# Predictions of a model fitted to DFT

ML-r²SCAN+U gives ZnFe2O5 (Cmcm) a total magnetic moment per atom of 0.000 μ_B/atom. ML-r²SCAN+rVV10 gives SnCd$_4$Mg$_{10}$Te$_{16}$ (Imm2) a total magnetic moment per atom of 0.000 μ_B/atom. ML-DFT-r2SCAN predicts that NbTi$_4$ON$_4$ (Pnnm) has a total magnetic moment per atom of 0.000 μ_B/atom. ML-DFT-HSE06 gives CaCs$_6$Br$_8$ (Fm$\bar{3}$m) a total magnetic moment per atom of 0.000 μ_B/atom. ML-r²SCAN+U gives TiNa$_2$O$_3$ (P6$_3$cm) a total magnetic moment per atom of 0.000 μ_B/atom. ML-DFT-r2SCAN predicts that Mo$_2$Ni$_{24}$Ga$_3$Al$_3$ (P4/mmm) has a total magnetic moment per atom of 0.048 μ_B/atom. ML-DFT-r2SCAN predicts that Rb3SmMn2O9 (P42/mmc) (remark: 4f moments left out) has a total magnetic moment per atom of 0.105 μ_B/atom. ML-DFT-r2SCAN gives GaMoTiC (P$\bar{3}$m1) a total magnetic moment per atom of 0.000 μ_B/atom.